# Surrogate-model predictions for known or invented materials (not simulated directly)

ML-r2SCAN+rVV10 with HSE06 band edges run on PdTe2/WSi2N4 monolayer (remark: this method failed a lab check) finished: φ_Bn = 1.73 eV
ML-DFT (r2SCAN) run on amorphous Si70Al30 oxynitride with 39% N (remark: a learned potential made the glass) finished: ΔE_form = -2.15 eV/atom